# Approximate values from a learned model for materials that may not exist

Compound & Space group & Case & Theory & Remark & Result \\
\hline
(001) Si$_{4}$Se$_{3}$ surface & Pnma & - & ML-r2SCAN+D4 & - & ionisation energy 5.08 eV \\
Si$_{2}$Sn$_{3}$Ge$_{5}$Te$_{12}$Se$_{4}$ & C2 & - & ML-r2SCAN and r2SCAN+rVV10 & - & static dielectric constant ε$_{0}$ 19.7 \\
amorphous Ta69Sb24Y7 oxide & - & - & an ML model of a learned potential & - & density 5.90 g/cm3 \\
amorphous S80Al20 oxynitride with 29% N & - & - & ML-r2SCAN with HSE06's shift & a learned potential made the glass; this method failed a lab check & predicted Tauc optical gap 4.78 eV \\
Cs3V2Cl9 & P63/mmc & Cs on V's site, in the growth that favours it most & ML-r2SCAN+rVV10 with HSE06 band edges & further charges may be stable & defect formation energy at mid-gap 3.30 eV \\
MgF$_{2}$(101)/ScF$_{3}$(110) heterojunction & - & - & ML-r2SCAN+rVV10 with HSE06 band edges & - & barrier height for holes going from the film to the substrate 0.46 eV \\
two-layer LiBiO$_{2}$ & - & - & ML-r2SCAN+rVV10 & this method failed a lab check & W$_{sep}$ 0.352 J/m² \\
(130) BaInOP surface & Cmcm & from the bulk band edges & ML-HSE & - & ionisation energy 3.95 eV \\
NiLaNbSiO$_{6}$ & Pc & - & ML-r2SCAN+U & - & compression modulus 181 GPa \\
Y2ZnSc2 & P4/mbm & - & ML-r²SCAN & - & plasma frequency 2.03 eV \\
BaCa3Au2 & P6/mmm & (10-10) surface & ML-r²SCAN & - & E$_{vac}$ − E$_{F}$ 2.56 eV \\
CdTe/Hg0.25Zn0.75S0.0625Se0.0625Te0.875 on ZnTe(110) & - & - & ML-HSE06 + spin-orbit coupling & this method failed a lab check & barrier height for electrons going from the first layer to the second layer -0.12 eV \\